Values estimated by a neural network for known or invented materials (not calculations):

a-Se₀.₈₅As₀.₀₉S₀.₀₆ was studied in ML-r2SCAN+rVV10 (remark: a learned potential made the glass), where its Young's modulus (Y) equals 12 GPa.
ordered AgI₀.₅Br₀.₅ (I4̄2d) was studied in ML-r2SCAN+rVV10, where its effective mass of a hole (m*h) equals 1.3 m_e.